Estimates for ideal, clean interfaces

Calculations on cubic Cu3TaSe4 (110) covered by body-centered cubic Nb (110) with ML-r2SCAN+rVV10 (remark: this method failed a lab check: work of separation) yield an interfacial work of separation of 1.7 J m⁻².

Calculations on tetragonal Ba2Nb5O9 (001) covered by tetragonal NbAs (001) with ML-r2SCAN+rVV10 yield an interfacial work of separation of 2.5 J m⁻².

With ML-r2SCAN+rVV10, we obtain for tetragonal MnIr (112) covered by hexagonal Mg (0001) an interfacial work of separation of 3 J m⁻².

Calculations on trigonal BaSb2O6 (11-20) covered by cubic LaCd (111) with ML-r2SCAN+rVV10 (remark: this method failed a lab check: work of separation) yield an interfacial work of separation of 3.7 J m⁻².

With ML-r2SCAN+rVV10, we obtain for hexagonal YCu5 (11-21) covered by orthorhombic RuB2 (001) an interfacial work of separation of 4 J m⁻².

With ML-r2SCAN+rVV10, we obtain for orthorhombic Ag2BaSnS4 (100) covered by hexagonal Zr5Ge3 (0001) (remark: this method failed a lab check: work of separation) an interfacial work of separation of 2.3 J m⁻².

Calculations on rhombohedral CdCl2 (0001) covered by cubic PtAl (111) with ML-r2SCAN+rVV10 (remark: this method failed a lab check: work of separation) yield an interfacial work of separation of 0.4 J m⁻².

With ML-r2SCAN+rVV10, we obtain for hexagonal CuScO2 (11-22) covered by orthorhombic perovskite BaTiO3 (100) an interfacial work of separation of 2.3 J m⁻².

Calculations on tetragonal WSi2 (110) covered by β-Ta2N (0001) with ML-r2SCAN+rVV10 yield an interfacial work of separation of 5.3 J m⁻².

With ML-r2SCAN+rVV10, we obtain for cubic Co2MnSi (211) covered by cubic YZn (100) an interfacial work of separation of 3.3 J m⁻².

Calculations on orthorhombic SrSnO3 (010) covered by cubic ScS (100) with ML-r2SCAN+rVV10 (remark: this method failed a lab check: work of separation) yield an interfacial work of separation of 2.5 J m⁻².

With ML-r2SCAN+rVV10, we obtain for Fm-3m Mg2Sn(111) on P42/mnm FeF2(101) an interfacial work of separation of 1 J m⁻².

Calculations on body-centered cubic Li (100) covered by hexagonal YSi2 (10-10) with ML-r2SCAN+rVV10 yield an interfacial work of separation of 1.7 J m⁻².

With ML-r2SCAN+rVV10, we obtain for cubic Mo3Ga (110) covered by hexagonal MnBi (10-10) an interfacial work of separation of 2.9 J m⁻².

With ML-r2SCAN+rVV10, we obtain for Fd-3m LaPt2(110) on P4/mmm FePt(101) an interfacial work of separation of 2.9 J m⁻².

Calculations on orthorhombic GeSe (100) covered by trirutile MgSb2O6 (001) with ML-r2SCAN+rVV10 yield an interfacial work of separation of 1.4 J m⁻².